Estimated by a model fitted to DFT

At the surrogate HSE06 level, a complex of an interstitial Ga atom and a single Cl atom replacing N at nearest-neighbour separation in wurtzite GaN shows a binding energy (positive if they attract) (Fermi level at mid-gap) of -1.88 eV.